Estimates for ideal, clean interfaces

surrogate r2SCAN+rVV10 predicts that Y2SiO5(11-1) [C2/c] with a ScRh3(100) [Pm-3m] overlayer (remark: this method failed a lab check: work of separation) has a work of separation of 1.44 J/m².